Neural-network predictions for real and hypothetical materials

According to ML-DFT-r2SCAN, melt-quenched amorphous Fe₆₃Ta₂₈Nb₉ (remark: a learned potential made the glass) has a density (d) of 11.17 g/cm3. At the ML-DFT-r2SCAN level, B₂Mo₂PbRhSr₃ (space group Fmmm) shows a Drude plasma frequency of 2.86 eV.